Mg5Hg3Se3S8 (R3, #146), calculated at 300 K
functional: ML-r²SCAN+rVV10
k_L (no isotope scattering): 1.15 W m⁻¹ K⁻¹

Pt(111) on top of bcc W(110), lattice match 2
functional: ML-r²SCAN+rVV10
remark: this method failed a lab check
work per unit area to separate the interface into two free surfaces: 5.77 J/m²